# ML estimates for real and hypothetical materials (not first-principles results)

| compound | symmetry | case | method | remark | result |
|---|---|---|---|---|---|
| ML Sb2Te3 in contact with Ag (111) | - | - | ML-r²SCAN+rVV10 with HSE06 band edges | this method failed a lab check | φ_Bn -0.32 eV |
| BaSbO(BO3) | Pnma, No. 62 | B on the Sb site | ML-hybrid DFT (HSE06) | further charges may be stable | (+/0) charge transition level above the VBM 1.09 eV |
| LiCrIn3MoH6O14 | R-3m, No. 166 | - | ML-DFT (r2SCAN) | without LO-TO splitting | highest-frequency Γ mode without LO–TO splitting 3474 cm^-1 |
| Hf-doped In2O3 glass (4 cation % Hf) | - | - | ML-r²SCAN+rVV10 | a learned potential made the glass | density 7.02 g cm⁻³ |
| YPt2V5 | Immm, No. 71 | - | ML-DFT (r2SCAN) | - | Drude plasma frequency 2.76 eV |
| MnCd5Te6 | C2/m, No. 12 | Cd_Mn–Mn_Cd double antisite, charge: 0 | ML-DFT (r2SCAN) | - | formation energy of a close antisite pair 0.06 eV |
| LiNbO2 | R3m | H on O's site | ML-r²SCAN with HSE06 band edges | further charges may be stable | (+/0) charge transition level above the VBM 0.80 eV |
| NiPr5Ge2 | P4/mmm | - | ML-DFT (r2SCAN) | - | incompressibility 55 GPa |
| NdPt2Al | Pmmn | neutral Nd vacancy, Nd-rich | ML-DFT (r2SCAN) | - | formation energy E_f 4.37 eV |
| NaAlS2 | C2, No. 5 | (20-1)-oriented surface | ML-DFT (r2SCAN) | - | surface formation energy 0.50 J/m^2 |
| xanthoconite Ag3AsS3 | - | H interstitial defect, under the most favorable growth conditions for the defect | ML-r²SCAN+rVV10 with HSE06 band edges | further charges may be stable | energy of defect formation with the Fermi level at the gap centre 1.43 eV |
| K2BrCl5 | R-3m, No. 166 | - | ML-r²SCAN+rVV10 | - | E_f -1.25 eV/atom |